ML-r²SCAN0 gives rhombohedral BaAl₂O(GaO₃)₂ (space group R32) (remark: without LO-TO splitting) a highest Γ-point phonon frequency of 989 1/cm.

ML-r2SCAN meta-GGA gives the (21-31) surface of Ca2Pd3In (space group R-3m) a γ_surf of 1.03 J/m2.

ML-r2SCAN meta-GGA predicts that melt-quenched amorphous Mg₃₅B₂₄Ti₂₂Zr₁₉ (remark: a learned potential made the glass) has a mass density of 3.71 g cm⁻³.

ML-r²SCAN+rVV10 gives monoclinic CsInLi₂Te₂ (space group C2/m) a shear modulus G of 10.2 GPa.

ML-HSE06 hybrid DFT gives O16H14FeN6S4 (space group P-1) a clamped-ion dielectric permittivity ε(∞) of 2.49.

ML-r2SCAN meta-GGA predicts that the crystalline MoZrC₂–ZrO₂ interface (remark: a learned potential made the glass) has a rigid work of separation of 1.95 J/m2.

ML-r²SCAN with HSE06 band edges gives Cu on Mg's site in Mg2C (space group Fm-3m) (in the growth that favours it most) (remark: further charges may be stable) an energy of defect formation with the Fermi level at the gap centre of 1.79 eV.

ML-r2SCAN meta-GGA gives monoclinic BaY₂Mo₄O₁₆(010) (space group C2/c) (from the bulk band edges) a VBM depth below vacuum of 7.74 eV.